Machine-learning estimates for known or invented materials

tetragonal Ag2GaBTe4 (space group I-4), at 300 K
functional: ML-DFT (r2SCAN)
lattice thermal conductivity κ_pure of isotopically pure material: 1.3 W/m·K

Fm-3m Pt(100) on Pnma PrScO3(100)
functional: ML-r²SCAN+rVV10 with HSE06 band edges
remark: this method failed a lab check; 4f levels left out
φBn: 3.1 eV

2L-Na3TeO3(OH)
functional: ML-r²SCAN+rVV10
remark: this method failed a lab check
work of separation W_sep: 0.33 J m-2

non-crystalline Al0.42Hf0.32Ge0.26O1.79
functional: ML-r²SCAN+rVV10
remark: a learned potential made the glass
formation energy: -3.0 eV/atom